Machine-learning estimates, not calculations

Q: What does surrogate r2SCAN+rVV10 give for Ti<sub>3</sub>B<sub>4</sub>(001) on top of YCuO<sub>2</sub>(10-10) (remark: this method failed a lab check: work of separation)?
A: The work of separation is 1.8 J/m².

Task: estimate the surrogate r2SCAN+rVV10 result for Mo<sub>3</sub>Ge(100) on top of MnPt(110).
Answer: work of separation 3.7 J/m²

Q: What does surrogate r2SCAN+rVV10 give for PdTe(10-10) on top of MoSe<sub>2</sub>(0001) (remark: this method failed a lab check: work of separation)?
A: The work of separation is 0.3 J/m².

Task: estimate the surrogate r2SCAN+rVV10 result for ScB<sub>2</sub>(0001) on top of Ti<sub>3</sub>AlN(100).
Answer: work of separation 4.9 J/m²